Estimates from a network trained on simulations for known or invented materials (not first-principles results):

We ran ML-HSE06+SOC on Zn0.0625Cd0.9375Te/Zn0.0625Cd0.5625Mg0.375Te on Al0.25Ga0.75Sb(110) (remark: this method failed a lab check) and found that its electron barrier from the first layer into the second is 0.3 eV.